Estimates for ideal, clean interfaces

| Compound | Theory | Remark | Work of separation [J/m²] |
|---|---|---|---|
| Immm V3B4(001) on P-3m1 SrMg2N2(0001) | ML-predicted r2SCAN+rVV10 | this method failed a lab check: work of separation | 2.7 |
| trigonal lanthanum oxysulfide (0001) with a tetragonal Ba2ZrS4(001) overlayer | ML-predicted r2SCAN+rVV10 | - | 0.6 |
| cubic TmMg(100) with a hexagonal Ta2AlC(0001) overlayer | ML-predicted r2SCAN+rVV10 | - | 3.4 |
| Pm-3m CsPbBr3(110) on F-43m GaSb(110) | ML-predicted r2SCAN+rVV10 | - | 0.4 |
| P6222 TaGe2(10-11) on Cmce KO(111) | ML-predicted r2SCAN+rVV10 | this method failed a lab check: work of separation | 0.5 |
| orthorhombic titanium monosilicide (110) with a cubic TaIr3(100) overlayer | ML-predicted r2SCAN+rVV10 | - | 4.7 |
| tetragonal copper gallium diselenide (110) with a hexagonal ytterbium disilicide (10-11) overlayer | ML-predicted r2SCAN+rVV10 | this method failed a lab check: work of separation | 1.2 |
| cubic thallium chloride (100) with an orthorhombic trinickel boride (011) overlayer | ML-predicted r2SCAN+rVV10 | this method failed a lab check: work of separation | 1 |
| tetragonal BaZrN2(001) with a cubic lead sulfide (100) overlayer | ML-predicted r2SCAN+rVV10 | - | 1 |
| cubic zinc selenide (110) with a tetragonal Ga2AsP(100) [zincblende (110)] overlayer | ML-predicted r2SCAN+rVV10 | - | 1.5 |
| tetragonal copper dialuminide (211) with a hexagonal zirconium monotelluride (11-20) overlayer | ML-predicted r2SCAN+rVV10 | - | 1.9 |
| Pnma NiGe(101) on P63mc InN(11-20) | ML-predicted r2SCAN+rVV10 | this method failed a lab check: work of separation | 2 |
| P63/mmc LiNbO2(0001) on P63/m Si3N4(10-10) | ML-predicted r2SCAN+rVV10 | - | 2.1 |
| Pnma Ir3Si4(100) on Pnnm PtGe2(110) | ML-predicted r2SCAN+rVV10 | - | 2.1 |
| monoclinic scandium disilicate (010) with a cubic cobalt disilicide (111) overlayer | ML-predicted r2SCAN+rVV10 | this method failed a lab check: work of separation | 1 |
| silica(110) [I-42d] with a cubic praseodymium hexaboride (111) overlayer | ML-predicted r2SCAN+rVV10 | this method failed a lab check: work of separation | 1.4 |
| P4/mmm TiAl(110) on Pnma SrNbO3(010) | ML-predicted r2SCAN+rVV10 | - | 2.8 |
| hexagonal Nb3S4(10-10) with a cubic MgAu(110) overlayer | ML-predicted r2SCAN+rVV10 | - | 1.6 |
| trigonal magnesium iodide (0001) with an indium monoselenide (0001) [P63/mmc] overlayer | ML-predicted r2SCAN+rVV10 | - | 0.2 |
| I4/mmm WSi2(101) on P63/mmc Ru(10-11) | ML-predicted r2SCAN+rVV10 | - | 5.1 |
| cubic actinium dihydride (111) with a hexagonal AlTi4N3(0001) overlayer | ML-predicted r2SCAN+rVV10 | - | 2.1 |
| I4/mcm Cr5B3(112) on P21/c Ba2TiO4(001) | ML-predicted r2SCAN+rVV10 | this method failed a lab check: work of separation | 1.5 |
| trigonal Ni2In3(0001) with a tetragonal tungsten disilicide (110) overlayer | ML-predicted r2SCAN+rVV10 | - | 2.3 |
| cubic lithium bromide (110) with a cubic ScPtSb(110) overlayer | ML-predicted r2SCAN+rVV10 | - | 0.5 |